Estimated by a model fitted to DFT

We ran ML-HSE06 on the Li(Al)–F(i) center in α-Al2O3 (R-3c, rhombohedral) and found that its binding energy (positive if they attract) (Li_Al(0) + F_i(0) → Li_Al–F_i(0)) is 1.59 eV.